Estimated by a model fitted to DFT

ML-r²SCAN+rVV10 gives a tetragonal NbAs (101)/rhombohedral Sr2NI (0001) junction (remark: this method failed a lab check: work of separation) an interface separation energy of 0.37 J/m^2.
ML-r²SCAN+rVV10 gives a cubic HfN (100)/tetragonal Ta2Si (101) junction an interface separation energy of 3.19 J/m^2.
ML-r²SCAN+rVV10 predicts that a body-centered cubic Li (100)/3C-Ag (111) junction has an interface separation energy of 1.57 J/m^2.
ML-r²SCAN+rVV10 gives a hexagonal Ti (0001)/trigonal MgAl2C2 (0001) junction (remark: this method failed a lab check: work of separation) an interface separation energy of 2.62 J/m^2.
ML-r²SCAN+rVV10 predicts that a tetragonal NbAs (103)/orthorhombic PtSi (101) junction has an interface separation energy of 2.26 J/m^2.
ML-r²SCAN+rVV10 predicts that a CsCl-type TiTc (111)/rhombohedral CaPdF6 (01-12) junction (remark: this method failed a lab check: work of separation) has an interface separation energy of 5.77 J/m^2.
ML-r²SCAN+rVV10 gives a tetragonal Ti5Se4 (110)/orthorhombic Cu3Sn (021) junction an interface separation energy of 1.15 J/m^2.
ML-r²SCAN+rVV10 gives a hexagonal NiAs (10-11)/tetragonal Li2CN2 (101) junction (remark: this method failed a lab check: work of separation) an interface separation energy of 0.72 J/m^2.
ML-r²SCAN+rVV10 predicts that an orthorhombic SrSn (001)/hexagonal Ti2AlC (0001) junction has an interface separation energy of 2.06 J/m^2.
ML-r²SCAN+rVV10 predicts that a cubic ZrIr3 (100)/rhombohedral NaTmS2 (10-14) junction (remark: this method failed a lab check: work of separation) has an interface separation energy of 2.41 J/m^2.
ML-r²SCAN+rVV10 predicts that a body-centered cubic V (110)/cubic Mg2Si (110) junction (remark: this method failed a lab check: work of separation) has an interface separation energy of 2.73 J/m^2.
ML-r²SCAN+rVV10 gives C2/m Nb2Se(100) on P63/mmc Ti3Al(10-10) an interface separation energy of 2.88 J/m^2.